At the ML model of an optimally tuned hybrid with spin-orbit coupling level, Br1 La1 Nb2 O7 Rb2 in C2/m, no. 12 shows a predicted band gap E_g of 4.74 eV.
According to ML-DFT-HSE06, Ga1 La1 O6 Te1 in P-31c, no. 163 has a predicted band gap E_g of 5.34 eV.
According to ML-DFT-HSE06, Y2MgTi6O16 in R-3 has a predicted band gap E_g of 4.54 eV.
According to ML-DFT-HSE06, P1 Sb1 Si1 in P4/nmm, no. 129 has a predicted band gap E_g of 0.00 eV.
According to ML-DFT-HSE06, Li2Ba3Cu2BeGe2SiS12 in P1 has a predicted band gap E_g of 3.06 eV.
At the ML-HSE06+D3 level, Al4 As3 Ga8 Sb9 in P1, no. 1 shows a predicted band gap E_g of 1.19 eV.
According to ML-HSE06 with spin-orbit coupling, Si1 Te4 Zn2 in Pnma, no. 62 has a predicted band gap E_g of 1.52 eV.
At the ML-DFT-HSE06 level, Cu2Si2GeAu in R3 shows a predicted band gap E_g of 0.00 eV.